Estimates for ideal, clean interfaces

Ti9Se2(010) (Pbam) grown on RbSmSe2(10-11) (R-3m) by estimated r2SCAN+rVV10 (remark: this method failed a lab check: work of separation) → interface separation energy 0.96 J m-2
P-31c Ti6O(10-10) on Pnnm CuSe2(010) by estimated r2SCAN+rVV10 → interface separation energy 4.95 J m-2
Cu3Sn(100) (Pmmn) grown on Li(111) (Im-3m) by estimated r2SCAN+rVV10 → interface separation energy 1.86 J m-2
Ta6S(001) (C2/c) grown on Mo5Ge3(101) (I4/mcm) by estimated r2SCAN+rVV10 → interface separation energy 4.96 J m-2
Al(100) (Fm-3m) grown on SiO2(10-10) (P3221) by estimated r2SCAN+rVV10 (remark: this method failed a lab check: work of separation) → interface separation energy 2.34 J m-2
ZrTe(10-10) (P-6m2) grown on Ru5Si3(100) (Pbam) by estimated r2SCAN+rVV10 → interface separation energy 2.04 J m-2
Mo(110) (Im-3m) grown on Ti2O3(0001) (R-3c) by estimated r2SCAN+rVV10 → interface separation energy 2.31 J m-2
YGe(001) (Cmcm) grown on TaNi2(001) (I4/mmm) by estimated r2SCAN+rVV10 → interface separation energy 2.88 J m-2